Properties predicted by machine learning for real and hypothetical materials (not simulated directly)

ML-RPBE gives the (0001) surface plane of Ba$_2$NiZn$_6$ [P-3m1, No. 164] a DFT (RPBE) adsorption energy for N* of 0.09 eV.